Surrogate-model predictions (not calculations).

crystal; space group; method; bare Drude plasma energy [eV]
Zn2Au4YCa; P4/mmm, no. 123; ML-r2SCAN; 6.43
RhZr4Hf; C2/m, no. 12; ML-r2SCAN; 3.24
Sn3PtIr2Pr3; P-62m, no. 189; ML-r2SCAN; 3.26
Ti8PdBi2; C2/m; ML-r2SCAN; 1.56
Zn4Rh3Pd; P4/mmm, no. 123; ML-r2SCAN; 5.92
SnGa4S3; Cmmm, no. 65; ML-r2SCAN; 4.55
Zn3Pt2Mg; P6/mmm, no. 191; ML-r2SCAN; 5.92
SrGe2BSe4; I222; ML-r2SCAN; 2.24
Zn6RuLa2; C2/m, no. 12; ML-r2SCAN; 3.04
Zn5Mg4Ir; P4/mmm, no. 123; ML-r2SCAN; 6.12
Rh6Ni4AlTa7; P4/mmm, no. 123; ML-r2SCAN; 3.71
Ru5Hf4Sc; P4/mmm, no. 123; ML-r2SCAN; 4.73
Cu4Zn3Cd; I4/mmm; ML-r2SCAN; 9.05
Ta10In3SbP2; C2; ML-r2SCAN; 2.33
In4Ca9N; I4/m, no. 87; ML-r2SCAN; 2.34
Zn2Pt3Rh3; Immm, no. 71; ML-r2SCAN; 4.45
Mn5Ca2Si3; Ibam, no. 72; ML-r2SCAN; 1.79
NiEu; P4/mmm, no. 123; ML-r2SCAN; 3.42
InAuAgHf; F-43m, no. 216; ML-r2SCAN; 5.33
Sn3PdCu2; Cm, no. 8; ML-r2SCAN; 6.33
IrGa6Mn; P4/mmm, no. 123; ML-r2SCAN; 4.20
La4Ir3Ge; Pmm2; ML-r2SCAN; 2.80
AgNiBa6; R-3m, no. 166; ML-r2SCAN; 1.99
Pt2AuMg3; P4/mmm, no. 123; ML-r2SCAN; 7.08